Surrogate-model predictions for materials that may not exist (not calculations):

amorphous Si62Sc31Ti7 oxide; ML-r²SCAN with HSE06's shift (remark: a learned potential made the glass; this method failed a lab check); index of refraction (n) for 633 nm light 1.69
CuPd(110) on V-ended V3Si(111) (A15 structure); ML-r²SCAN+rVV10 (remark: this method failed a lab check); equilibrium contact angle 8 deg
TlS (I4/mcm); ML-r²SCAN + spin-orbit coupling; r2SCAN+SOC band gap 0.6 eV
LaHf6WN11 (Ama2); ML-DFT-r2SCAN; E_bind of the hole polaron 111 meV